Estimates for ideal, clean interfaces

* LaRh₂(110)/GaP(110): surrogate r2SCAN+rVV10 (remark: this method failed a lab check: work of separation) work of interfacial separation 2.5 J m-2